Estimates for ideal, clean interfaces

crystal; theory; remark; work of separation [J m-2]
film of Si2CN4(100) [Aea2] on CaTe(100) [Fm-3m]; ML-r²SCAN+rVV10; -; 0.92
film of Pt(110) [Fm-3m] on TlI(010) [Cmcm]; ML-r²SCAN+rVV10; this method failed a lab check: work of separation; 1.3